Estimated by a model fitted to DFT

At the surrogate HSE06 level, a native C interstitial neighboring interstitial Cu in carbon (space group Fd-3m, No. 227) shows a binding energy (neutral pair from neutral constituents, > 0 is attractive) of 3.78 eV.
At the ML-predicted HSE06 level, Cd substituting for Ga neighboring interstitial O in zincblende gallium monophosphide (space group F-43m, No. 216) shows a binding energy (Fermi level at the conduction band minimum, > 0 is attractive) of -0.04 eV.
At the ML-HSE06 level, Mg substituting for Al neighboring Mo substituting for Al in wurtzite aluminium nitride (space group P63mc, No. 186) (remark: shallow levels aren't counted) shows a transition level ε(2+/1+) measured from the VBM of 1.44 eV.
At the surrogate r2SCAN level, diffusion of interstitial Fe in α-quartz silicon(IV) oxide (space group P3221, No. 154) (charge state 0) shows a migration barrier of 0.3 eV.
According to surrogate HSE06, Ga substituting for Al neighboring N substituting for O in sapphire (aluminum(III) oxide) has a binding energy (neutral pair from neutral constituents, > 0 is attractive) of 0.15 eV.
According to estimated HSE06, Se on N's site next to a vacancy of N in wurtzite GaN (space group P63mc) has a binding energy (Fermi level at the valence band maximum, > 0 is attractive) of -0.97 eV.
At the ML-predicted HSE06 level, La substituting for C neighboring Na substituting for Si in 4H-carborundum shows a binding energy (La(C)[1+] + Na(Si)[1−] ⇌ (La(C)-Na(Si))[0], > 0 is attractive) of 4.11 eV.
According to ML-HSE06, Be substituting for Zn neighboring Cl substituting for Se in cubic zinc monoselenide has a binding energy (Be(Zn)[0] + Cl(Se)[1+] ⇌ (Be(Zn)-Cl(Se))[1+], > 0 is attractive) of 0.1 eV.
According to ML-HSE06, interstitial N neighboring interstitial vanadium in diamond-cubic germanium (space group Fd-3m, No. 227) (remark: shallow levels aren't counted) has a transition level ε(1+/0) measured from the VBM of 0.36 eV.
According to ML-HSE06, Cd substituting for Zr neighboring Mn substituting for Zr in m-zirconium(IV) oxide (remark: shallow levels aren't counted) has a transition level ε(1+/0) measured down from the CBM of 4.33 eV.
According to surrogate HSE06, La on Ge's site next to S on O's site in alpha-quartz GeO2 (space group P3121) (remark: shallow levels aren't counted) has a transition level ε(1+/0) measured from the VBM of 2.59 eV.
At the ML-predicted HSE06 level, Be on Sr's site next to Re on Sr's site in tetragonal SrTiO3 (space group I4/mcm) (remark: shallow levels aren't counted) shows a transition level ε(5+/4+) measured from the VBM of 0.24 eV.
At the ML-estimated r2SCAN level, diffusion of interstitial Sb in anatase titanium(IV) oxide (space group I41/amd, No. 141) (charge state +3) shows a migration barrier of 1.35 eV.
At the surrogate HSE06 level, Al substituting for Zr neighboring an O-site vacancy in hafnium zirconate (space group Pc, No. 7) (long-range-ordered alloy) (remark: shallow levels aren't counted) shows a transition level ε(0/1−) measured from the VBM of 4.37 eV.
According to ML-r2SCAN, Zn migration by the interstitial mechanism in Si (space group Fd-3m) (diamond-cubic, charge +1) has a migration barrier of 0.4 eV.
According to ML-estimated HSE06, Zr substituting for Hf neighboring interstitial Ni in monoclinic hafnium(IV) oxide has a binding energy (Zr(Hf)[0] + Ni(i)[2−] ⇌ (Zr(Hf)-Ni(i))[2−], > 0 is attractive) of 0.34 eV.